At the ML-r²SCAN level, cubic AuBiF6 (space group Ia-3) shows a hole eff. mass of 1.1 m_e.
According to ML-r2SCAN+rVV10, the (001) surface plane of triclinic GaAgTe2Os2Se4 (space group P-1) has a surface energy of 0.6 J m-2.
According to an ML model of the study of adsorption in HSE06 (starting from r2SCAN's structures), the (001) surface plane of tetragonal Cu2InO4 (space group I41/amd) has an OH adsorption energy (HSE06) of 1.3 eV.
At the ML-r2SCAN+U level, hexagonal TlBe2CoO4 (space group P63/mmc) shows a B0 of 161 GPa.